Values estimated by a neural network for real and hypothetical materials.

## ScGaO3 (scandium gallium oxide) (Cc)
ML-r2SCAN+rVV10 and r2SCAN results
max. piezo charge constant d (shear mode): 8.8 pC/N

## Pb3CdCaWO9 (P63mc)
ML-r2SCAN results
max. piezo charge constant d (shear mode): 17.6 pC/N

## MgLa3O6 (magnesium lanthanum oxide) (P1)
ML-r2SCAN+U and HSE06 results
max. piezo charge constant d (shear mode): 16.0 pC/N

## PdWO4 (palladium tungsten oxide) (I4_1md)
ML-r2SCAN results
max. piezo charge constant d (shear mode): 7.2 pC/N

## Li7TaO6 (lithium tantalum oxide) (R3)
ML-r2SCAN results
max. piezo charge constant d (shear mode): 12.4 pC/N

## HoNiSb (holmium nickel antimonide) (F-43m)
ML-r2SCAN results
max. piezo charge constant d (shear mode): 6.4 pC/N

## Sn2MgZrO6 (tin magnesium zirconium oxide) (R3)
ML-r2SCAN results
max. piezo charge constant d (shear mode): 18.4 pC/N

## LiGaAl4S8 (lithium gallium aluminum sulfide) (P-42m)
ML-r2SCAN results
max. piezo charge constant d (shear mode): 6.0 pC/N

## Cu2CdSiS4 (I-42m)
ML-r2SCAN results
max. piezo charge constant d (shear mode): 7.8 pC/N

## Cd3In6Se6S4O2 (C2)
ML-r2SCAN+rVV10 and r2SCAN results
max. piezo charge constant d (shear mode): 15.5 pC/N

## La2Na2O2SSe (P4mm)
ML-r2SCAN results
max. piezo charge constant d (shear mode): 8.4 pC/N

## ScAl3As4 (Cm)
ML-r2SCAN results
max. piezo charge constant d (shear mode): 3.28 pC/N

## NdP2 (neodymium phosphide) (Cc)
ML-r2SCAN results
max. piezo charge constant d (shear mode): 4.1 pC/N

## Ag2Ca2F2SeTe (P4mm)
ML-r2SCAN results
max. piezo charge constant d (shear mode): 2.35 pC/N

## FeSb2SeS3 (Cm)
ML-r2SCAN+U and HSE06 results
max. piezo charge constant d (shear mode): 54 pC/N

## SrSn3O4 (strontium tin oxide) (P-62c)
ML-r2SCAN results
max. piezo charge constant d (shear mode): 12.6 pC/N

## Sr2ZnSnS5 (Cmc21)
ML-r2SCAN results
max. piezo charge constant d (shear mode): 16.6 pC/N

## KNiUO6 (P312)
ML-r2SCAN results
max. piezo charge constant d (shear mode): 11.1 pC/N

## BBi3O24S6 (P1)
ML-r2SCAN+U and HSE06 results
max. piezo charge constant d (shear mode): 11.4 pC/N

## K4MnS7Si2 (C2)
ML-r2SCAN and PBEsol+U results
max. piezo charge constant d (shear mode): 13.6 pC/N

## TiMnCoSi (titanium manganese cobalt silicide) (F-43m)
ML-r2SCAN results
max. piezo charge constant d (shear mode): 3.9 pC/N

## Mg3Ta9VO20 (P1)
ML-r2SCAN+U and HSE06 results
max. piezo charge constant d (shear mode): 5.7 pC/N

## BaLaPTe (R3m)
ML-r2SCAN+rVV10 and r2SCAN results
max. piezo charge constant d (shear mode): 3.9 pC/N

## Li2MgSiTe4 (I-42m)
ML-r2SCAN results
max. piezo charge constant d (shear mode): 7.9 pC/N

## STe (P2_1)
ML-r2SCAN+rVV10 and r2SCAN results
max. piezo charge constant d (shear mode): 133 pC/N

## Zn3Fe2Al4Te12 (zinc iron aluminum telluride) (P1)
ML-r2SCAN+rVV10 and r2SCAN results
max. piezo charge constant d (shear mode): 4.4 pC/N

## Ga2SiSe (I-42d)
ML-r2SCAN+rVV10 and r2SCAN results
max. piezo charge constant d (shear mode): 8.9 pC/N

## BaO12Se3Zr (R3c)
ML-r2SCAN results
max. piezo charge constant d (shear mode): 8.1 pC/N

## Mg2SeTe (R3m)
ML-r2SCAN+rVV10 and r2SCAN results
max. piezo charge constant d (shear mode): 9.2 pC/N

## Ba4O9P2 (P2_1)
ML-r2SCAN results
max. piezo charge constant d (shear mode): 4.4 pC/N

## Ge6Mn2O26Sb3 (P1)
ML-r2SCAN+U and HSE06 results
max. piezo charge constant d (shear mode): 4.8 pC/N

## NbPoBr (R3m)
ML-r2SCAN+rVV10 and HSE06 results
max. piezo charge constant d (shear mode): 8.8 pC/N